compound  symmetry  case  theory  remark  result
La2SrTe6Zr  P21/c, no. 14  -  ML-r²SCAN+rVV10  -  ΔHf -1.62 eV per atom
B24As3P  R3m  interstitial P  ML-r²SCAN+rVV10 with HSE06 band edges  further charges may be stable  trap level Et − Ev (0/−) 2.13 eV
H7Mg2RbRu  P-1, no. 2  Ru(i) center  ML-DD-RSH-CAM  further charges may be stable  trap level Et − Ev (+/0) 3.56 eV
BaSb2O6  P-31m  Te on Sb's site, in the growth that favours it most  ML-r²SCAN with HSE06 band edges  further charges may be stable  defect formation energy E^f for a mid-gap Fermi level -0.01 eV
interface between Fe(110) and Ti-terminated Ti2SC(0001)  -  -  ML-r²SCAN+rVV10  this method failed a lab check  reversible work per unit area to separate the interface into two free surfaces 4.59 J m-2
ordered SbTe0.5Se2.5  Cmcm, no. 63  neutral Va(Te) center, at the Te-rich extreme  ML-r²SCAN+rVV10  -  E_f 0.64 eV
tetragonal MoO2(101)/rhombohedral Bi2Se3(0001) stack  -  -  ML-r²SCAN+rVV10  this method failed a lab check  work per unit area to separate the interface into two free surfaces 0.67 J m-2
ClH15Te17Y2  P21, no. 4  -  ML-r²SCAN+rVV10  -  mh* 1.83 m₀
B3InO9Sr3  R-3, no. 148  -  ML-DFT-r2SCAN  -  electronic contribution to the dielectric constant 3.08
Be2Co3Ge4Sn6Zr15  P-3m1, no. 164  -  ML-DFT-r2SCAN  -  shear modulus G 68 GPa
C14H14Fe2N2O16P2  C2/m, no. 12  -  ML-r²SCAN+rVV10  -  effective mass of electrons 12.9 m₀
N5Ti3W3  Cm, no. 8  -  ML-DFT-r2SCAN  -  B0 318 GPa